Values estimated by a neural network for materials that may not exist.

tetragonal lanthanum strontium iridium silicide (La2Sr3IrSi4) (P4mm) / ML-r²SCAN / ε2 at 0.75 eV excluding the intraband (Drude) term: 22.9
tetragonal tungsten molybdenum silicide (WMo4Si3) (I4/mcm) / ML-r²SCAN / plasma frequency along the direction where it is lowest: 2.97 eV
K2Na3Al5Ni5H30 (P212121) / ML-r2SCAN shifted to the HSE06 gap / n at 589 nm: 2.09
TaZnIr2 (P4/mmm) / ML-r²SCAN / shear sound velocity: 2.42 km/s